Neural-network predictions for known or invented materials (not simulated directly)

| Crystal | Symmetry | Functional | Result |
|---|---|---|---|
| MgPd6Th11(310) | C2, no. 5 | ML-RPBE | adsorption energy of HCOO calculated with the RPBE functional -3.36 eV |
| PdS2 | R-3m, no. 166 | ML-r2SCAN+D4 | G 22.5 GPa |